Surrogate-model predictions

diamond, Be_i, q = +2; ML-estimated r2SCAN; kinetic barrier to long-range diffusion 0.86 eV
cuprite Cu2O, extra, interstitial K atom beside a Mg atom occupying a Cu site; surrogate HSE06; energy lowering upon pairing, Mg_Cu(+1) + K_i(+1) → Mg_Cu–K_i(+2) -0.34 eV